Within ML-r2SCAN meta-GGA, Ta3Ba on amorphous SiO2 (remark: a learned potential made the glass; this method failed a lab check) is found to have a metal gate effective work function of 2.87 eV.